Task: estimate the ML-r2SCAN result for HfZn2SiW2N8 (R-3m).
Answer: conduction-band effective mass 0.57 mₑ

Task: estimate the ML-r2SCAN result for Ge2Mg6Si (P-62m, hexagonal).
Answer: electron-phonon resistivity at 300 K 43.6 uOhm cm

Q: What does ML-r2SCAN with HSE06's shift give for amorphous Ge14Sb19As22Te45 (remark: a learned potential made the glass; this method failed a lab check)?
A: The predicted Tauc optical gap is 0.61 eV.

Task: estimate the ML-r2SCAN+rVV10 with HSE06 band edges result for Ti2AlC (0001) on a tetragonal ZrO2 (100) substrate (remark: this method failed a lab check).
Answer: n-type Schottky barrier 0.65 eV

Task: estimate the ML model of a dielectric-dependent hybrid+SOC result for LaScO3/SrHf0.5Ti0.5O3 on AgTaO3(001) (remark: this method failed a lab check).
Answer: band offset VBM(LaScO3) − VBM(SrHf0.5Ti0.5O3) 0.26 eV

Q: What does ML-HSE06 give for orthorhombic CrErO3?
A: The electronic contribution to the dielectric constant is 4.60.

Q: What does ML-r2SCAN+rVV10 give for the Na–Rb antisite pair in CdNaRbSe2 (P3m1, trigonal) (charge: 0)?
A: The site-exchange energy for two neighboring atoms is 0.49 eV.

Q: What does ML-HSE06 give for the O5SrUZn (20-1) surface (C2/c, monoclinic) (from the bulk band edges)?
A: The ionization potential is 6.93 eV.

Task: estimate the ML-HSE06+SOC result for the In0.375Ga0.625As0.8125Sb0.1875/InAs1−xPx (x = 0.5625) interface (substrate: InP(001)) (remark: this method failed a lab check).
Answer: band offset CBM(InAs0.4375P0.5625) − CBM(In0.375Ga0.625As0.8125Sb0.1875) 0.03 eV

Task: estimate the ML-r2SCAN+rVV10 result for amorphous Ge91S9 oxide (remark: a learned potential made the glass).
Answer: volumetric mass density 3.55 g/cm^3

Q: What does ML-r2SCAN+rVV10 with HSE06 band edges give for the V (110)/BiOCl (001) interface?
A: The n-type Schottky barrier is 0.04 eV.

Task: estimate the ML-r2SCAN+rVV10 with HSE06 band edges result for Te on Cd's site in Mg3CdTe4 (P-4m2) (in the growth that favours it most) (remark: further charges may be stable).
Answer: defect formation energy E^f for a mid-gap Fermi level 1.55 eV

Q: What does ML-r2SCAN+rVV10 with HSE06 band edges give for Ta2O5 (110) deposited on Sr2In2O5 (100)?
A: The band offset VBM(Ta2O5) − VBM(Sr2In2O5) is -1.85 eV.

Q: What does ML-r2SCAN give for the O6VY3 (101) surface (Ibca, orthorhombic)?
A: The surface energy γ is 1.24 J m-2.

Task: estimate the ML-HSE06 result for the (01-1) surface of O28H28Cu2I2N6S2 (P-1) (from the bulk band edges).
Answer: ionization potential 7.68 eV

Q: What does ML-r2SCAN give for a-SiO2 covered by Ir3Sn (remark: a learned potential made the glass; this method failed a lab check)?
A: The metal gate effective work function is 4.56 eV.

Task: estimate the ML-HSE06 result for C10H4Br2As4S4 (P2_1/c, monoclinic).
Answer: predicted band gap 2.41 eV

Task: estimate the ML-HSE06 result for the O4STe (001) surface (Cc, monoclinic) (from the bulk band edges).
Answer: ionization potential 7.77 eV

Task: estimate the ML model of a dielectric-dependent hybrid+SOC result for the NaTaxSb1−xO3 (x = 0.75)/BaZrxTi1−xO3 (x = 0.25) interface (substrate: BaSnO3(001)) (remark: this method failed a lab check).
Answer: band offset CBM(BaZr0.25Ti0.75O3) − CBM(NaTa0.75Sb0.25O3) -0.38 eV

Task: estimate the ML-r2SCAN result for a-HfO2 covered by crystalline Ta3ScN4 (remark: a learned potential made the glass).
Answer: unrelaxed interfacial separation energy per unit area 1.61 J m-2

Q: What does ML-r2SCAN give for the Cr4OS (011) surface (P2/m, monoclinic)?
A: The vacuum work function is 4.00 eV.

Q: What does ML-r2SCAN give for a-Al2O3 covered by Pd3Mn, with 4.5 interfacial O atoms per nm² (remark: a learned potential made the glass; this method failed a lab check)?
A: The metal gate effective work function is 5.84 eV.

Q: What does ML-r2SCAN give for Ba6Tl2Cr10Ga3Bi3S31 (Pnma)?
A: The predicted band gap is 1.23 eV.

Q: What does ML-r2SCAN+rVV10 give for non-crystalline W0.39Hf0.3Zn0.17Si0.14O2.22 (remark: a learned potential made the glass)?
A: The volumetric mass density is 6.14 g/cm^3.